Machine-learning estimates, not calculations

SiC, F(Si) diffusing via V(Si) in the -2 charge state, 3C by ML-predicted HSE06 → energy barrier for diffusion (excluding formation) 5.56 eV